# Machine-learning estimates

With ML-r2SCAN+rVV10, we obtain for MgZr3Ta6P6 in P2/c, #13 a bulk modulus of 178 GPa. Calculations on amorphous tin germanium tantalum oxide (Sn0.63Ge0.33Ta0.04O2.02) with ML-r2SCAN (remark: a learned potential made the glass) yield a static dielectric constant of 12.7. Calculations on KSr(CO3)F in P-6m2, #187 with ML-HSE06 yield an electronic permittivity of 2.24. With an ML model of a dielectric-dependent hybrid + SOC, we obtain for the junction between PbHfO3 and SrZr0.5Sn0.5O3 on PrScO3(001) (remark: this method failed a lab check) a hole barrier from the first layer into the second of 1.47 eV. With ML-HSE06, we obtain for amorphous Se-Sb-Ga (11 at.% Sb and 6 at.% Ga, balance Se) (remark: a learned potential made the glass) an estimated gap without tail states of 1.70 eV. With ML-r2SCAN+rVV10 with HSE06 band edges, we obtain for monolayer BiOCl on Ti3C2Cl2 (remark: this method failed a lab check) an electron barrier of -0.02 eV. With ML-r2SCAN, we obtain for the Ge3MgRu2O9(30-31) surface in P6_3/mmc, #194 (from the bulk band edges) an ionization potential of 5.38 eV. Calculations on Pm-3n Nb3Te(110) on R-3m Sb2Te3(0001) with ML-r2SCAN+rVV10 (remark: this method failed a lab check) yield a work of separation of 2.90 J/m². Calculations on the (111) surface of Ba3ThB24 in Im-3m with ML-r2SCAN yield a surface energy of 1.69 J/m2. With ML-r2SCAN+rVV10, we obtain for amorphous Ti-Pb-O (cation ratio Ti:Pb = 89:11) (remark: a learned potential made the glass) a density of 4.61 g/cm³. With ML-r2SCAN, we obtain for ZnMn3Cr8S16 in R3m, #160 an electron effective mass of 0.94 m_e. Calculations on the ThZrSc3As2(10-11) surface in P-31m, #162 with ML-r2SCAN+rVV10 yield a work function of 3.19 eV.